These notes report only estimates from a machine-learned model of what the named methods would give, not calculations or measurements. Some random noise has been added.

In the case of the Na interstitial at the interface between HfGe and SiGe(001) (remark: an idealized interface), the dopant segregation energy (best interface site relative to the semiconductor interior, negative if the interface is preferred) from ML-r2SCAN is -1.39 eV.
Within ML-r2SCAN, the segregation energy (negative when the best interface site is more stable than a site inside the semiconductor) for a single C atom replacing Si at an interface site in the TaAl3 (relaxed from COD 4312726)/Si(001) stack (remark: an idealized interface) comes to about -0.38 eV.
Estimated dopant segregation energy (best interface site relative to the semiconductor interior, negative if the interface is preferred) for As substituting for Ge at the interface of Ge(110) with an overlayer of TaGe2 (CrSi2 type) (remark: an idealized interface) (ML-r2SCAN): -1.2 eV.
Entry for Bi on the Si sublattice where PdH meets Si(111) (remark: an idealized interface): ML-r2SCAN bulk-to-interface transfer energy (dopant energy at the best interface site minus that in the semiconductor) = -1.4 eV.
For one Al atom in an interstitial position located at the Si(001)/AuCu boundary (remark: an idealized interface), the ML-r2SCAN segregation energy per atom (most stable interface position minus a position inside the semiconductor) is -2.4 eV.
At the ML-r2SCAN level, the segregation energy per atom (most stable interface position minus a position inside the semiconductor) for a single Zn atom replacing Si at the interface that Si(111) forms with NbAu2 (remark: an idealized interface) is -1.85 eV.
The ML-r2SCAN value of the best-site segregation energy (interface minus semiconductor interior) for Ga substituting for Si at the buried interface of CaAl2-covered Si(111) (remark: an idealized interface) is about -0.74 eV.
When the Au interstitial at the interface that Si(111) forms with V3Pd (remark: an idealized interface) is treated with ML-r2SCAN, the interface segregation energy (lowest-energy interface site minus semiconductor bulk site) is -2.4 eV.
The ML-r2SCAN number for the best-site segregation energy (interface minus semiconductor interior) of Pd at an interstitial site where ScCu meets Si(001) (remark: an idealized interface) is about -2.1 eV.
The short answer is that the ML-r2SCAN solute segregation energy (energy with the dopant at its preferred interface site less that with it in the semiconductor) for the Pd_i defect at an interface site in the Pb (fcc)/SiGe(110) stack (remark: an idealized interface) is -1.4 eV.
This section concerns In on the Si sublattice located at the Si(110)/Hf2Cu boundary (remark: an idealized interface), whose bulk-to-interface transfer energy (dopant energy at the best interface site minus that in the semiconductor) in ML-r2SCAN is -1.5 eV.
The dopant segregation energy for ZrSi (FeB type) on Ge(110) with a substitutional Zn atom at the interface (remark: an idealized interface), according to ML-r2SCAN, is -1.0 eV.
We consider the Sn_Si substitutional defect at the SiGe(110) face beneath a layer of Cr3Si (A15) (remark: an idealized interface), for which the ML-r2SCAN best-site segregation energy is 0.3 eV.
The ML-r2SCAN prediction for the solute segregation energy (energy with the dopant at its preferred interface site less that with it in the semiconductor) of a single Bi atom replacing Si at the Ni3Ge (Cu3Au type)/Si(111) interface (remark: an idealized interface) is -0.8 eV.
The ML-r2SCAN prediction for the segregation energy (best interface site versus semiconductor bulk, negative values favour pile-up) of a single Nb interstitial at the plane of contact between amorphous Hf2La2O7 and Si(001) (remark: an idealized interface; a learned potential made the glass) is -0.22 eV.
